# Predictions of a model fitted to DFT for possibly hypothetical materials

With ML-r2SCAN, we obtain for amorphous Fe87B7Mo6 (remark: a learned potential made the glass; the modulus is about 15% above a fully relaxed glass's) a Young's modulus of 151 GPa. With ML-r2SCAN+rVV10, we obtain for amorphous Ti53Hf26Mg21 oxide (remark: a learned potential made the glass) a Young's modulus of 130 GPa. With ML-r2SCAN+rVV10, we obtain for GeSbTe glass (atomic ratio Ge:Sb:Te = 22:17:61) (remark: a learned potential made the glass) a Young's modulus of 22.4 GPa. With ML-r2SCAN+rVV10, we obtain for B–Y–Hf–O–N glass (29.8 at.% B, 9.3 at.% Y, 5.3 at.% Hf, 27.8 at.% O and 27.8 at.% N) (remark: a learned potential made the glass) a Young's modulus of 101 GPa. With ML-r2SCAN+rVV10, we obtain for Zr–Al–Ti–Hf–O glass (14.9 at.% Zr, 7.3 at.% Al, 6.6 at.% Ti, 5.9 at.% Hf and 65.5 at.% O) (remark: a learned potential made the glass) a Young's modulus of 141 GPa. With ML-r2SCAN+rVV10, we obtain for amorphous Ge60In28Ag12 oxide (remark: a learned potential made the glass) a Young's modulus of 75 GPa. With ML-r2SCAN+rVV10, we obtain for HfSiAsTe glass (atomic ratio Hf:Si:As:Te = 31:21:22:26) (remark: a learned potential made the glass) a Young's modulus of 55 GPa. With ML-r2SCAN+rVV10, we obtain for Si–Bi–O glass (19.8 at.% Si, 16.2 at.% Bi and 64 at.% O) (remark: a learned potential made the glass) a Young's modulus of 56 GPa. Calculations on Zn–Al–O glass (40.4 at.% Zn, 7.7 at.% Al and 51.9 at.% O) with ML-r2SCAN+rVV10 (remark: a learned potential made the glass) yield a Young's modulus of 92 GPa. Calculations on GeSbTe glass (atomic ratio Ge:Sb:Te = 19:23:58) with ML-r2SCAN+rVV10 (remark: a learned potential made the glass) yield a Young's modulus of 22.6 GPa. With ML-r2SCAN, we obtain for non-crystalline CoKFe (atomic ratio Co:K:Fe = 75:21:4) (remark: a learned potential made the glass; the modulus is about 15% above a fully relaxed glass's) a Young's modulus of 49.9 GPa. With ML-r2SCAN+rVV10, we obtain for W–Pb–Al–O glass (18 at.% W, 6.4 at.% Pb, 6.1 at.% Al and 69.5 at.% O) (remark: a learned potential made the glass) a Young's modulus of 36.7 GPa. With ML-r2SCAN+rVV10, we obtain for Ta–Y–Al–O glass (16.7 at.% Ta, 9 at.% Y, 7.7 at.% Al and 66.7 at.% O) (remark: a learned potential made the glass) a Young's modulus of 108 GPa. Calculations on Si–B–Ba–O–N glass (24.5 at.% Si, 9.7 at.% B, 8 at.% Ba, 30 at.% O and 27.7 at.% N) with ML-r2SCAN+rVV10 (remark: a learned potential made the glass) yield a Young's modulus of 82 GPa. With ML-r2SCAN+rVV10, we obtain for Si–Ba–Zr–O glass (28.2 at.% Si, 4.5 at.% Ba, 2.1 at.% Zr and 65.2 at.% O) (remark: a learned potential made the glass) a Young's modulus of 60 GPa. With ML-r2SCAN+rVV10, we obtain for Si–Ge–P–B–O glass (17.5 at.% Si, 5.9 at.% Ge, 5.9 at.% P, 3.6 at.% B and 67.1 at.% O) (remark: a learned potential made the glass) a Young's modulus of 55 GPa.